Zn2Cu6Pt3F28 (zinc copper platinum fluoride) (space group I41/a), temp. 300 K by ML-r2SCAN+U => frequency at 50% cumulative lattice thermal conductivity 38 1/cm
Ti4TaNbO13 (titanium tantalum niobium oxide) (space group P3m1), temp. 300 K by ML-r2SCAN meta-GGA => frequency at 50% cumulative lattice thermal conductivity 74 1/cm
AsOS2 (space group P1), temp. 300 K by ML-r2SCAN+rVV10 => frequency at 50% cumulative lattice thermal conductivity 37 1/cm
orthorhombic antiperovskite Ca3GeO (space group Pnma), temp. 300 K by ML-r2SCAN+rVV10 => frequency at 50% cumulative lattice thermal conductivity 94 1/cm
CaMgV5Cu2O16 (space group P1), at 300 K by ML-r2SCAN meta-GGA => frequency at 50% cumulative lattice thermal conductivity 53 1/cm
ordered CuCSe1.5S0.5 (space group C2), temp. 300 K by ML-r2SCAN meta-GGA => frequency at 50% cumulative lattice thermal conductivity 33 1/cm
K2YSbTe4 (space group P2/m), temp. 300 K by ML-r2SCAN+rVV10 => frequency at 50% cumulative lattice thermal conductivity 38 1/cm
KGd(SO4)2 (space group P-1), temp. 300 K by ML-r2SCAN meta-GGA => frequency at 50% cumulative lattice thermal conductivity 48 1/cm
RaBiBO4 (space group P21/m), temp. 300 K by ML-r2SCAN meta-GGA => frequency at 50% cumulative lattice thermal conductivity 37 1/cm
Ga4Al6O13 (gallium aluminum oxide) (space group I-43m), temp. 300 K by ML-r2SCAN meta-GGA => frequency at 50% cumulative lattice thermal conductivity 55 1/cm
Sr3Ge2Se7 (space group I4/mmm), temp. 300 K by ML-r2SCAN meta-GGA => frequency at 50% cumulative lattice thermal conductivity 51 1/cm
K2Si4O9 (space group P-1), temp. 300 K by ML-r2SCAN meta-GGA => frequency at 50% cumulative lattice thermal conductivity 95 1/cm